{"compound": "SrCa2Mg2CdO6", "space_group": "Imm2, No. 44", "method": "ML-r2SCAN+U and HSE06", "static dielectric constant ε0": 16.3}
{"compound": "Na2ZrF6", "space_group": "P321, No. 150", "method": "ML-r²SCAN", "static dielectric constant ε0": 7.1}
{"compound": "AgSiP", "space_group": "R3m, No. 160", "method": "ML-r²SCAN", "static dielectric constant ε0": 12.2}
{"compound": "RaNb5In3Bi2O18", "space_group": "Cm", "method": "ML-HSEsol", "static dielectric constant ε0": 71}
{"compound": "YScSi2Se7", "space_group": "C2", "method": "ML-r²SCAN", "static dielectric constant ε0": 11.1}
{"compound": "C9H13N4NdO9", "space_group": "P-1, No. 2", "method": "ML-PBE0", "static dielectric constant ε0": 5.06}
{"compound": "Li3MnO4", "space_group": "Pmn2_1, No. 31", "method": "ML-r2SCAN+U and HSE06", "static dielectric constant ε0": 6.7}
{"compound": "RbSmSe2", "space_group": "R-3m, No. 166", "method": "ML-r²SCAN", "static dielectric constant ε0": 12.0}
{"compound": "ZnCoFe4O8", "space_group": "F-43m", "method": "ML-r2SCAN+U and HSE06", "static dielectric constant ε0": 15.0}
{"compound": "CsInCdS3", "space_group": "Cmcm, No. 63", "method": "ML-r2SCAN and r2SCAN+rVV10", "static dielectric constant ε0": 11.9}
{"compound": "Na2LiNbO4", "space_group": "P2/c, No. 13", "method": "ML-r²SCAN", "static dielectric constant ε0": 16.6}
{"compound": "ordered Ga0.125Al0.875Sb", "space_group": "Cm, No. 8", "method": "ML-r²SCAN", "static dielectric constant ε0": 12.1}
{"compound": "Sr3ZnO4", "space_group": "R-3c, No. 167", "method": "ML-r2SCANh", "static dielectric constant ε0": 14.6}
{"compound": "Na22Al7FeH45", "space_group": "P2_12_12_1, No. 19", "method": "ML-r²SCAN", "static dielectric constant ε0": 9.6}
{"compound": "BiMnF6", "space_group": "P2_1, No. 4", "method": "ML-r2SCAN+U and HSE06", "static dielectric constant ε0": 12.9}
{"compound": "CaMg2Sn3P2N4", "space_group": "P-1, No. 2", "method": "ML-r²SCAN", "static dielectric constant ε0": 15.8}
{"compound": "Na2Ba2Te2O9", "space_group": "P6_3/mmc, No. 194", "method": "ML-r2SCAN and r2SCAN+rVV10", "static dielectric constant ε0": 11.7}
{"compound": "K3CeY2S6", "space_group": "C2/m, No. 12", "method": "ML-r2SCAN and r2SCAN+rVV10", "static dielectric constant ε0": 10.5}
{"compound": "ordered Ba2.5Ca1.5PuS8", "space_group": "P-3m1, No. 164", "method": "ML-r²SCAN", "static dielectric constant ε0": 14.6}
{"compound": "AgSb2I7", "space_group": "Fmm2", "method": "ML-r2SCAN+rVV10", "static dielectric constant ε0": 21.7}
{"compound": "LiH2SI", "space_group": "Pmma, No. 51", "method": "ML-r2SCAN+rVV10 and HSE06", "static dielectric constant ε0": 7.6}
{"compound": "Ba10ZnSn3H10", "space_group": "P43", "method": "ML-r²SCAN", "static dielectric constant ε0": 24.8}
{"compound": "ordered Ba0.5Sr0.5Hf0.5Zr0.5O3", "space_group": "P2_1, No. 4", "method": "ML-r²SCAN", "static dielectric constant ε0": 40.7}
{"compound": "CsYbP2O7", "space_group": "P2_1/c, No. 14", "method": "ML-r²SCAN", "static dielectric constant ε0": 7.4}
{"compound": "LiYZrS4", "space_group": "Imma, No. 74", "method": "ML-r²SCAN", "static dielectric constant ε0": 21.0}
{"compound": "SrSc2O4", "space_group": "Cm, No. 8", "method": "ML-r2SCAN+rVV10", "static dielectric constant ε0": 20.6}
{"compound": "FeScTeO6", "space_group": "P4_2nm, No. 102", "method": "ML-r2SCAN+U and HSE06", "static dielectric constant ε0": 15.7}
{"compound": "MgGaAlSiAs4", "space_group": "P-42_1m, No. 113", "method": "ML-r2SCANh", "static dielectric constant ε0": 11.0}
{"compound": "SrMgMo4O11", "space_group": "Pbcn, No. 60", "method": "ML-r²SCAN", "static dielectric constant ε0": 15.2}
{"compound": "RbInTe", "space_group": "P63mc", "method": "ML-r2SCAN and r2SCAN+rVV10", "static dielectric constant ε0": 10.1}
{"compound": "La3CoSiS7", "space_group": "P63", "method": "ML-r2SCAN, with PBEsol+U's ε∞", "static dielectric constant ε0": 17.6}
{"compound": "LaCo2AlO5", "space_group": "C2/c", "method": "ML-r2SCAN+U and HSE06", "static dielectric constant ε0": 16.4}